Machine-learning estimates for materials that may not exist (not calculations):

ML-HSE run on Cr4Zn2CN [P-3m1] finished: estimated energy gap = 0.00 eV
ML-r²SCAN run on Ti2AlC in contact with c-BN(001) finished: interfacial energy σ = 0.84 J/m²